Machine-learning estimates, not calculations

orthorhombic Zr3AlN(021) with a CsCl-type TbMg(100) overlayer | ML-predicted r2SCAN+rVV10 | ideal work of separation: 2.78 J m-2
TiO2(100) (P42/mnm) with a cubic SrTl(100) overlayer | ML-predicted r2SCAN+rVV10 (remark: this method failed a lab check: work of separation) | ideal work of separation: 1.71 J m-2
chalcopyrite CuBS2(103) with a hexagonal Ru(0001) overlayer | ML-predicted r2SCAN+rVV10 (remark: this method failed a lab check: work of separation) | ideal work of separation: 2 J m-2
hexagonal ScB2(11-20) with a tetragonal Nb3B2(110) overlayer | ML-predicted r2SCAN+rVV10 | ideal work of separation: 4.45 J m-2
R-3 BaSnF6(10-10) on P21/c La2SiO5(100) | ML-predicted r2SCAN+rVV10 | ideal work of separation: 0.89 J m-2
Fd-3m HfW2(110) on R3c BiAlO3(11-20) | ML-predicted r2SCAN+rVV10 (remark: this method failed a lab check: work of separation) | ideal work of separation: 4.38 J m-2
cubic BaZrO3(110) with a hexagonal MgB2(10-10) overlayer | ML-predicted r2SCAN+rVV10 (remark: this method failed a lab check: work of separation) | ideal work of separation: 1.84 J m-2
rhombohedral Al2O3(0001) with a B2 LiTl(110) overlayer | ML-predicted r2SCAN+rVV10 (remark: this method failed a lab check: work of separation) | ideal work of separation: 1.59 J m-2
olivine-type BeAl2O4(101) with a Cu3Au-type VIr3(100) overlayer | ML-predicted r2SCAN+rVV10 (remark: this method failed a lab check: work of separation) | ideal work of separation: 2.31 J m-2
P4/mmm BaNb7O9(001) on Pm-3m VRh3(100) | ML-predicted r2SCAN+rVV10 | ideal work of separation: 2.07 J m-2
orthorhombic K2Se3(010) with an orthorhombic Ca2Ge(001) overlayer | ML-predicted r2SCAN+rVV10 | ideal work of separation: 1.46 J m-2
rhombohedral Sb(0001) with a hexagonal Ru(10-11) overlayer | ML-predicted r2SCAN+rVV10 | ideal work of separation: 2.62 J m-2